Rough figures, taken from calculations and perturbed at random

approximate HSE06 gives the carbon–vacancy complex (C<sub>Si</sub>–V<sub>Si</sub>) in 4H-SiC (remark: C_Si–v_Si(+1) can rearrange into a lower defect; C_Si–v_Si can rearrange into a lower defect; v_Si can rearrange into a lower defect) an E<sub>b</sub> (> 0 is attractive) for (C<sub>Si</sub>–V<sub>Si</sub>)<sup>•</sup> from C<sub>Si</sub><sup>×</sup> + V<sub>Si</sub><sup>×</sup> + h⁺ of 0.68 eV.
approximate HSE06 gives the indium–nitrogen complex (In<sub>Ga</sub>–N<sub>i</sub>) in wurtzite GaN (P6<sub>3</sub>mc) an E<sub>b</sub> (> 0 is attractive) for (In<sub>Ga</sub>–N<sub>i</sub>)<sup>×</sup> from In<sub>Ga</sub><sup>×</sup> + N<sub>i</sub><sup>×</sup> of -0.01 eV.
approximate HSE06 gives Ge on Zr's site next to interstitial O in monoclinic ZrO2 (P21/c) an E<sub>b</sub> (> 0 is attractive) for (Ge<sub>Zr</sub>–O<sub>i</sub>)<sup>•</sup> from Ge<sub>Zr</sub><sup>×</sup> + O<sub>i</sub><sup>•</sup> of 0.76 eV.
approximate HSE06 predicts that the nitrogen–silicon complex (N<sub>O</sub>–Si<sub>Hf</sub>) in HfO<sub>2</sub> (hafnium oxide) (Pca2<sub>1</sub>) has an E<sub>b</sub> (> 0 is attractive) for (N<sub>O</sub>–Si<sub>Hf</sub>)′ from N<sub>O</sub>′ + Si<sub>Hf</sub><sup>×</sup> of 0.58 eV.
approximate HSE06 gives the gallium–gallium complex (Ga<sub>Al</sub>–Ga<sub>Al</sub>) in α-Al<sub>2</sub>O<sub>3</sub> (R-3c) an E<sub>b</sub> (> 0 is attractive) for E<sub>F</sub> = E<sub>v</sub> + E<sub>g</sub>/2 of 0.17 eV.
approximate HSE06 gives C on N's site next to Si on N's site in beta-Si3N4 (P63/m) (remark: the host may rearrange around C_N–Si_N(+4); C_N–Si_N(+4) may not be converged) an E<sub>b</sub> (> 0 is attractive) for (C<sub>N</sub>–Si<sub>N</sub>)<sup>••••</sup> from C<sub>N</sub><sup>•</sup> + Si<sub>N</sub><sup>••</sup> + h⁺ of 1.03 eV.
approximate HSE06 predicts that the sulfur–lithium complex (S<sub>O</sub>–Li<sub>i</sub>) in wurtzite ZnO (P6<sub>3</sub>mc) has an E<sub>b</sub> (> 0 is attractive) for n-type limit, E<sub>F</sub> = E<sub>c</sub> of -0.06 eV.
approximate HSE06 predicts that P on Si's site next to S on O's site in alpha-quartz SiO2 (P3221) has an E<sub>b</sub> (> 0 is attractive) for (P<sub>Si</sub>–S<sub>O</sub>)<sup>••</sup> from P<sub>Si</sub><sup>•</sup> + S<sub>O</sub><sup>•</sup> of -1.89 eV.
approximate HSE06 gives the arsenic–carbon complex (As<sub>C</sub>–C<sub>i</sub>) in cubic diamond (C) an E<sub>b</sub> (> 0 is attractive) for (As<sub>C</sub>–C<sub>i</sub>)<sup>×</sup> from As<sub>C</sub><sup>•</sup> + C<sub>i</sub>′ of 3.79 eV.
approximate HSE06 predicts that the zinc–chromium complex (Zn<sub>Si</sub>–Cr<sub>i</sub>) in diamond cubic Si (Fd-3m) has an E<sub>b</sub> (> 0 is attractive) for (Zn<sub>Si</sub>–Cr<sub>i</sub>)<sup>•</sup> from Zn<sub>Si</sub><sup>×</sup> + Cr<sub>i</sub><sup>•</sup> of 1.37 eV.
approximate HSE06 predicts that Hf on Y's site next to Hf on Y's site in cubic Y2O3 (Ia-3) has an E<sub>b</sub> (> 0 is attractive) for (Hf<sub>Y</sub>–Hf<sub>Y</sub>)<sup>×</sup> from Hf<sub>Y</sub><sup>×</sup> + Hf<sub>Y</sub><sup>×</sup> of 0.12 eV.